# Output of a DFT surrogate for materials that may not exist

monolayer BiOI on Sb(0001) was studied in ML-r2SCAN+rVV10, where its work of adhesion W_adh for rigid separation equals 0.23 J/m2.